Estimates, from a fitted model

Columns: ML-estimated static dielectric constant ε_s; ML-estimated bulk modulus K [GPa]
NbInGa2O7 (niobium indium gallium oxide) = 15 150
CeMgW3O12 (cerium magnesium tungsten oxide) = 16 100
Mg1.56Zn1.44P2 = 17 64
In2Ag2WS7 (indium silver tungsten sulfide) = 15 36
Al0.78B0.22N = 10 220
Na2BaV4O12 (sodium barium vanadium oxide) = 9 40
Eu2SnMgO6 (europium tin magnesium oxide) = 17 160
Ba2CuGe1.9Si0.1O7 = 9 80
Ti3NiO8 (titanium nickel oxide) = 36 190
Mg2ZrO4 (magnesium zirconium oxide) = 13 150
Li2CaNb2O7 (lithium calcium niobium oxide) = 41 110
LaSbTe2O = 51 44
TbV0.3Ta0.7O4 (terbium vanadium tantalum oxide) = 15 160
Sc0.1Ga0.9N = 11 190
Sn2As2O7 = 12 37
GaSmSe3O12 = 8 51